| Compound | Space group | Case | Functional | Result |
|---|---|---|---|---|
| V3TaO10 | #1 | 300 K | ML-r²SCAN+U | lattice thermal conductivity κ_pure of isotopically pure material 3.13 W/(m K) |
| In3CdNa4Te2AsS8 | #7 | temperature: 300 | ML-r²SCAN+rVV10 | lattice contribution to the thermal conductivity at 300 K (directional average, single isotope per element, r2SCAN + BTE) 0.65 W/(m K) |